Estimates, from a fitted model

Columns: ML-estimated phonon thermal conductivity [W/(m K)]; ML-estimated bulk modulus B [GPa]; ML-estimated thermal conductivity k [W m⁻¹ K⁻¹]
RuGe₀.₃₄Sb₂Te₀.₆₆: 1.7 90 2.24
Pb₀.₈₅Sn₀.₁₅S: 0.8 47.8 0.79
NdSSb2: 2.5 65 12.6
AlAuO₂: 42 203 14.0
BiSb2Se2: 0.63 45.0 0.73
EuCd1.95Zn0.05As2: 2.0 52 2.46
Sr4Mg3Mn2Sb4As2: 2.0 41.8 1.74
LiIn0.1Al0.9Te2: 3.6 31.3 3.37
ScInAu: 4.6 104 18.4
Nb₀.₈₅CoSb₀.₉Ge₀.₁: 3.7 156 5.7
NdIrSn: 2.9 119 7.5
Mg0.91Ca0.09S: 5.8 74 4.15
Cu₂SiSe₄: 2.6 47.5 2.52
Pr₀.₉Fe₃.₉₄Ru₀.₀₆Sb₁₂: 1.3 90 1.54
Ti₂Fe₂.₈₈Pt₁.₁₂C₃ (Pbam, no. 55): 11 236 7.9
BaAl₂GeS₆: 1.8 38.4 1.01